crystal & method & remark & result \\
\hline
amorphous Al$_{0.8}$Y$_{0.2}$O$_{1.5}$/ML MoS$_{2}$ heterojunction & ML-r²SCAN with hybrid band edges & a learned potential made the glass; this method failed a lab check & conduction band offset (Al$_{0.8}$Y$_{0.2}$O$_{1.5}$ relative to MoS$_{2}$) 2.58 eV \\
amorphous Al$_{0.8}$Zr$_{0.2}$O$_{1.16}$N$_{0.29}$/4H-SiC heterojunction & ML-r²SCAN with hybrid band edges & a learned potential made the glass; this method failed a lab check & conduction band offset (Al$_{0.8}$Zr$_{0.2}$O$_{1.16}$N$_{0.29}$ relative to 4H-SiC) 0.70 eV \\
amorphous Ti$_{0.9}$Ba$_{0.1}$O$_{1.9}$/ML MoSe$_{2}$ heterojunction & ML-r²SCAN with hybrid band edges & a learned potential made the glass; this method failed a lab check & conduction band offset (Ti$_{0.9}$Ba$_{0.1}$O$_{1.9}$ relative to MoSe$_{2}$) 0.49 eV \\
amorphous Ge$_{0.5}$Si$_{0.5}$O$_{1.22}$N$_{0.52}$/4H-SiC heterojunction & ML-r²SCAN with hybrid band edges & a learned potential made the glass; this method failed a lab check & conduction band offset (Ge$_{0.5}$Si$_{0.5}$O$_{1.22}$N$_{0.52}$ relative to 4H-SiC) 0.98 eV \\
amorphous Ge$_{0.9}$Al$_{0.1}$O$_{1.95}$/GaN heterojunction & ML-r²SCAN with hybrid band edges & a learned potential made the glass; this method failed a lab check & conduction band offset (Ge$_{0.9}$Al$_{0.1}$O$_{1.95}$ relative to GaN) 1.10 eV \\
amorphous Nb2O5 on InP & ML-r²SCAN with hybrid band edges & a learned potential made the glass; this method failed a lab check & conduction band offset (Nb$_{2}$O$_{5}$ relative to InP) 1.23 eV \\
amorphous Ta$_{2}$Te$_{5}$/GaN heterojunction & ML-r²SCAN with hybrid band edges & a learned potential made the glass; this method failed a lab check & conduction band offset (Ta$_{2}$Te$_{5}$ relative to GaN) 0.88 eV \\
amorphous Al$_{0.6}$Ti$_{0.4}$O$_{1.71}$N$_{0.19}$/4H-SiC heterojunction & ML-r²SCAN with hybrid band edges & a learned potential made the glass; this method failed a lab check & conduction band offset (Al$_{0.6}$Ti$_{0.4}$O$_{1.71}$N$_{0.19}$ relative to 4H-SiC) -0.02 eV \\
amorphous Ti$_{2}$Y$_{2}$O$_{7}$/In$_{2}$AsP heterojunction & ML-r²SCAN with hybrid band edges & a learned potential made the glass; this method failed a lab check & conduction band offset (Ti$_{2}$Y$_{2}$O$_{7}$ relative to In$_{2}$AsP) 2.26 eV \\
amorphous Pr$_{0.6}$Hf$_{0.4}$O$_{1.7}$/GaN heterojunction & ML-r²SCAN with hybrid band edges & a learned potential made the glass; this method failed a lab check; 4f levels left out & conduction band offset (Pr$_{0.6}$Hf$_{0.4}$O$_{1.7}$ relative to GaN) 1.71 eV \\
amorphous Ho$_{2}$O$_{3}$/ML MoS$_{2}$ heterojunction & ML-r²SCAN with hybrid band edges & a learned potential made the glass; this method failed a lab check; 4f levels left out & conduction band offset (Ho$_{2}$O$_{3}$ relative to MoS$_{2}$) 3.27 eV \\
amorphous CaSiPo$_{3}$/4H-SiC heterojunction & ML-r²SCAN with hybrid band edges & a learned potential made the glass; this method failed a lab check & conduction band offset (CaSiPo$_{3}$ relative to 4H-SiC) 0.22 eV \\
amorphous Ba0.7Ta0.3O1.45 on monolayer WSe2 & ML-r²SCAN with hybrid band edges & a learned potential made the glass; this method failed a lab check & conduction band offset (Ba$_{0.7}$Ta$_{0.3}$O$_{1.45}$ relative to WSe$_{2}$) 2.89 eV \\
amorphous Nb$_{0.6}$Ti$_{0.4}$O$_{2.3}$/GaN heterojunction & ML-r²SCAN with hybrid band edges & a learned potential made the glass; this method failed a lab check & conduction band offset (Nb$_{0.6}$Ti$_{0.4}$O$_{2.3}$ relative to GaN) 0.73 eV \\
amorphous Zr$_{0.7}$Ti$_{0.3}$O$_{1.71}$N$_{0.19}$/4H-SiC heterojunction & ML-r²SCAN with hybrid band edges & a learned potential made the glass; this method failed a lab check & conduction band offset (Zr$_{0.7}$Ti$_{0.3}$O$_{1.71}$N$_{0.19}$ relative to 4H-SiC) -0.27 eV \\
amorphous Ta$_{0.8}$Si$_{0.2}$O$_{2.06}$N$_{0.23}$/GaN heterojunction & ML-r²SCAN with hybrid band edges & a learned potential made the glass; this method failed a lab check & conduction band offset (Ta$_{0.8}$Si$_{0.2}$O$_{2.06}$N$_{0.23}$ relative to GaN) 1.23 eV \\
amorphous Hf$_{0.7}$Ga$_{0.3}$O$_{1.85}$/InP heterojunction & ML-r²SCAN with hybrid band edges & a learned potential made the glass; this method failed a lab check & conduction band offset (Hf$_{0.7}$Ga$_{0.3}$O$_{1.85}$ relative to InP) 2.30 eV \\
amorphous Al$_{0.5}$Ta$_{0.5}$O$_{1.45}$N$_{0.36}$/4H-SiC heterojunction & ML-r²SCAN with hybrid band edges & a learned potential made the glass; this method failed a lab check & conduction band offset (Al$_{0.5}$Ta$_{0.5}$O$_{1.45}$N$_{0.36}$ relative to 4H-SiC) 0.10 eV \\
amorphous Y$_{0.9}$Ga$_{0.1}$O$_{1.5}$/ML MoTe$_{2}$ heterojunction & ML-r²SCAN with hybrid band edges & a learned potential made the glass; this method failed a lab check & conduction band offset (Y$_{0.9}$Ga$_{0.1}$O$_{1.5}$ relative to MoTe$_{2}$) 2.68 eV \\
amorphous Ga0.8Mg0.2O1.02N0.25 on GaN & ML-r²SCAN with hybrid band edges & a learned potential made the glass; this method failed a lab check & conduction band offset (Ga$_{0.8}$Mg$_{0.2}$O$_{1.02}$N$_{0.25}$ relative to GaN) 0.27 eV \\
amorphous Nb$_{0.6}$Sc$_{0.4}$O$_{2.1}$/ML WSe$_{2}$ heterojunction & ML-r²SCAN with hybrid band edges & a learned potential made the glass; this method failed a lab check & conduction band offset (Nb$_{0.6}$Sc$_{0.4}$O$_{2.1}$ relative to WSe$_{2}$) 0.12 eV \\
amorphous N0.9Ga0.1O2.4 on 4H-SiC & ML-r²SCAN with hybrid band edges & a learned potential made the glass; this method failed a lab check & conduction band offset (N$_{0.9}$Ga$_{0.1}$O$_{2.4}$ relative to 4H-SiC) 2.02 eV \\
amorphous Ti0.9Y0.1O1.19N0.51 on GaAs & ML-r²SCAN with hybrid band edges & a learned potential made the glass; this method failed a lab check & conduction band offset (Ti$_{0.9}$Y$_{0.1}$O$_{1.19}$N$_{0.51}$ relative to GaAs) 0.31 eV \\
amorphous La2O5 on GaN & ML-r²SCAN with hybrid band edges & a learned potential made the glass; this method failed a lab check & conduction band offset (La$_{2}$O$_{5}$ relative to GaN) 1.92 eV \\